compound & space group & method & Young's modulus [GPa] \\
\hline
Ag2GeSe2Te2Zn & P1, No. 1 & ML-r2SCAN+rVV10 & 43.9 \\
BaZnAu2Sn & I-4m2 & ML-r2SCAN & 50 \\
Al4Bi3Ti9 & Pm-3m, No. 221 & ML-r2SCAN & 151 \\
Al9Hf10O20 & P4/m & ML-r2SCAN & 235 \\
zinc chromate(VI) & Pnma, No. 62 & ML-r2SCAN & 83 \\
MoO3Ra & Pmmm, No. 47 & ML-r2SCAN+U & 225 \\
CaGe2InTe4 & R-3m, No. 166 & ML-r2SCAN & 54 \\
Ir2Nb2Pt & P4/mbm, No. 127 & ML-r2SCAN & 285 \\